Surrogate-model predictions

| Compound | Theory | Remark | Interfacial work of separation [J m-2] |
|---|---|---|---|
| copper (110) [Fm-3m]/lutetium (0001) [P63/mmc] stack | estimated r²SCAN+rVV10 | - | 3.36 |
| Cmcm SrSn(001) on I41/amd TbVO4(100) | estimated r²SCAN+rVV10 | this method failed a lab check: work of separation | 0.86 |
| potassium (111) [Im-3m]/potassium fluoride (100) [Fm-3m] stack | estimated r²SCAN+rVV10 | this method failed a lab check: work of separation | 0.16 |
| LaMg3 (110) [Fm-3m]/magnesium fluoride (100) [P42/mnm] stack | estimated r²SCAN+rVV10 | this method failed a lab check: work of separation | 0.57 |
| magnesium stannide (110) [Fm-3m]/barium stannate (110) [Pm-3m] stack | estimated r²SCAN+rVV10 | - | 1.84 |
| I41/amd YSi2(001) on P42/mnm FeGa3(001) | estimated r²SCAN+rVV10 | this method failed a lab check: work of separation | 2.16 |
| dysprosium oxytelluride (102) [I4/mmm]/Ho2O2Se (01-11) [P-3m1] stack | estimated r²SCAN+rVV10 | - | 0.89 |
| ruthenium dioxide (110) [P42/mnm]/lanthanum monotelluride (100) [Fm-3m] stack | estimated r²SCAN+rVV10 | - | 3.5 |
| La2TiO5 (100) [Pnma]/SrZnF4 (001) [I41/a] stack | estimated r²SCAN+rVV10 | - | 1.4 |
| copper aluminum disulfide (101) [I-42d]/K2PtS2 (011) [Immm] stack | estimated r²SCAN+rVV10 | - | 0.57 |
| YNiSb (110) [F-43m]/xenon (100) [Fm-3m] stack | estimated r²SCAN+rVV10 | - | 0.25 |
| Zr3AlN (001) [Cmcm]/lanthanum tristannide (111) [Pm-3m] stack | estimated r²SCAN+rVV10 | - | 2.47 |
| P4/mbm RbAlF4(001) on Fd-3m C(100) | estimated r²SCAN+rVV10 | - | 0.21 |
| Fm-3m Au(110) on R-3m MoB2(10-14) | estimated r²SCAN+rVV10 | - | 2.5 |
| sodium (111) [Im-3m]/Nb5Ge3 (101) [I4/mcm] stack | estimated r²SCAN+rVV10 | - | 1.33 |
| tantalum nitride (100) [Fm-3m]/KDyS2 (10-11) [R-3m] stack | estimated r²SCAN+rVV10 | this method failed a lab check: work of separation | 0.77 |
| K2MgH4 (001) [I4/mmm]/zinc germanium arsenide (100) [I-42d] stack | estimated r²SCAN+rVV10 | - | 0.66 |